Estimates, from a fitted model

Columns: ML-estimated shear modulus [gigapascals]; ML-estimated Young modulus [gigapascals]; ML-estimated volume per atom [Å³]; ML-estimated formation enthalpy [eV/at.]
Ni₃FeZn₂O₇: 67 180 10.13 -1.55
Co₂NbScAs₂: 89 230 14.77 -0.82
Cd₀.₀₂Mg₁.₉₈Si₀.₇₉Sn₀.₂Sb₀.₀₁: 43.6 100 22.2 -0.23
La3Ge2: 27.4 70 29.7 -0.85
Cu2Al0.01Ge0.99Se3: 23.9 62 21.7 -0.30
K2SrHBr3: 10.8 27 30.0 -1.82
Co₃Ge₄: 70 180 13.87 -0.17
Eu0.8Ca0.2: 8.3 20 46.8 -0.10
CCoCr₂: 112 290 9.77 -0.10
BaCs2O8Se2: 15.4 39 18.80 -1.80
SbI₅: 5.2 13 44.0 -0.17
Si0.63Pb0.37: 31.2 77 25.9 0.21
Cs₀.₉₉Rb₀.₀₁O₂: 6.2 17 24.8 -0.99
Co₀.₇Fe₀.₃Sb₂O₄: 20.7 55 15.12 -1.44
Pt₃Ge: 59 160 14.82 -0.40
barium gallate (BaGa₂O₄): 37.4 100 15.55 -2.59